{"compound": "Ta3Fe9CoNi3B14", "space_group": "P-42m, tetragonal", "method": "ML-r2SCAN", "spontaneous magnetization [T]": 0.360}